Estimates for ideal, clean interfaces

| crystal | functional | remark | interfacial work of separation [J m-2] |
|---|---|---|---|
| Pm-3m BaNbO3(111) on Fm-3m Rb2PtCl6(111) | surrogate r2SCAN+rVV10 | this method failed a lab check: work of separation | 1.7 |
| R3c BaB$_{2}$O$_{4}$ (11-20) with a Fd-3m Ge (111) overlayer | surrogate r2SCAN+rVV10 | - | 0.9 |
| Fd-3m ZnGa$_{2}$O$_{4}$ (110) with a Pbam Bi$_{2}$Al$_{4}$O$_{9}$ (100) overlayer | surrogate r2SCAN+rVV10 | - | 1.2 |
| C2/m MnPS$_{3}$ (001) with a C2/m CuAl (10-1) overlayer | surrogate r2SCAN+rVV10 | this method failed a lab check: work of separation | 0.6 |
| I4/mmm NbPd$_{3}$ (112) with a Pm-3m CoGa (110) overlayer | surrogate r2SCAN+rVV10 | - | 3.9 |
| F-43m LiAlSi (100) with a Fm-3m SnF$_{3}$ (100) overlayer | surrogate r2SCAN+rVV10 | - | 2.2 |
| F-43m GaP (100) with an Im-3m W (111) overlayer | surrogate r2SCAN+rVV10 | this method failed a lab check: work of separation | 3.6 |
| Fm-3m RbBr (110) with an Im-3m W (110) overlayer | surrogate r2SCAN+rVV10 | this method failed a lab check: work of separation | 0.5 |
| P6/mmm ZrB$_{2}$ (10-11) with a Pa-3 PdSb$_{2}$ (110) overlayer | surrogate r2SCAN+rVV10 | - | 2.4 |
| P6$_{3}$mc CdS (11-20) with a Fm-3m Mg$_{2}$Sn (110) overlayer | surrogate r2SCAN+rVV10 | - | 0.7 |
| R-3m Bi (0001) with a Fm-3m NiSi$_{2}$ (111) overlayer | surrogate r2SCAN+rVV10 | - | 0.6 |
| Fm-3m Pd (110) with a P6$_{3}$/mcm Zr$_{5}$Ge$_{3}$ (0001) overlayer | surrogate r2SCAN+rVV10 | - | 5.2 |
| Fddd TiSi$_{2}$ (111) with a Cmcm Pd$_{3}$Te$_{2}$ (010) overlayer | surrogate r2SCAN+rVV10 | - | 2.3 |
| Pm-3m SrMnO$_{3}$ (110) with a C2/c Cu$_{6}$Sn$_{5}$ (001) overlayer | surrogate r2SCAN+rVV10 | this method failed a lab check: work of separation | 1.6 |
| P4$_{2}$/nmc HfO$_{2}$ (100) with a Fd-3m C (100) overlayer | surrogate r2SCAN+rVV10 | - | 1.3 |
| P4/mmm FePd(001) on Ibam SiS2(100) | surrogate r2SCAN+rVV10 | this method failed a lab check: work of separation | 1 |
| Cmcm TiSi2(021) on I41md TaAs(001) | surrogate r2SCAN+rVV10 | - | 4.1 |
| R-3c LaAlO$_{3}$ (11-20) with a P6$_{3}$/mmc Ti$_{2}$GaC (0001) overlayer | surrogate r2SCAN+rVV10 | this method failed a lab check: work of separation | 2.5 |
| P6$_{3}$/mmc MoS$_{2}$ (0001) with a R-3m PdCoO$_{2}$ (0001) overlayer | surrogate r2SCAN+rVV10 | this method failed a lab check: work of separation | 2.4 |
| R-3m Pt$_{2}$Te$_{3}$ (0001) with a Pnma Pt$_{2}$Ge$_{3}$ (100) overlayer | surrogate r2SCAN+rVV10 | - | 1.1 |
| R-3m CuInO$_{2}$ (01-12) with an Imm2 Cu$_{2}$SnTe$_{3}$ (010) overlayer | surrogate r2SCAN+rVV10 | this method failed a lab check: work of separation | 0.8 |
| P-3m1 La$_{2}$O$_{3}$ (0001) with a Fm-3m Mg$_{2}$Sn (110) overlayer | surrogate r2SCAN+rVV10 | - | 1 |
| Pbam Bi$_{2}$Al$_{4}$O$_{9}$ (010) with a Fm-3m Pt (110) overlayer | surrogate r2SCAN+rVV10 | this method failed a lab check: work of separation | 1.1 |
| I4/mcm CuAl$_{2}$ (101) with a Pmmn Ag$_{3}$Sn (001) overlayer | surrogate r2SCAN+rVV10 | - | 1.8 |
| Ce(111) on Ta-ended Ta2B(001) (CuAl2 structure) | surrogate r2SCAN+rVV10 | this method has passed no lab check, and failed one on pairs that react | 3.1 |
| Pnma Ca$_{2}$Sn (100) with a R-3c AlF$_{3}$ (01-12) overlayer | surrogate r2SCAN+rVV10 | - | 0.8 |
| R-3c IrF$_{3}$ (10-14) with a Fm-3m Ag (111) overlayer | surrogate r2SCAN+rVV10 | this method failed a lab check: work of separation | 1.8 |
| P6$_{2}$22 NbGe$_{2}$ (0001) with a Cmcm Hf$_{3}$AlN (010) overlayer | surrogate r2SCAN+rVV10 | - | 4.2 |
| P4$_{2}$/nmc HfO$_{2}$ (100) with a C2/m BaBiO$_{3}$ (010) overlayer | surrogate r2SCAN+rVV10 | - | 2 |
| Pa-3 MgTe2(110) on P-4m2 InGaAs2(100) [zincblende (110)] | surrogate r2SCAN+rVV10 | - | 0.7 |
| C2/m TaSb2(20-1) on Fd-3m HfW2(110) | surrogate r2SCAN+rVV10 | - | 3.3 |
| Pm-3m HoTl(110) on R-3m CuRhO2(10-14) | surrogate r2SCAN+rVV10 | this method failed a lab check: work of separation | 3.6 |